Properties predicted by machine learning:

(001) ReMnB4 surface (Pmma) / an ML model of the study of adsorption in HSE06 (starting from r2SCAN's structures) / adsorption energy of H by HSE06: -0.71 eV
(Ga2O3)0.905(MgO)0.095 glass / ML-r2SCAN (remark: a learned potential made the glass) / formation energy: -2.26 eV/atom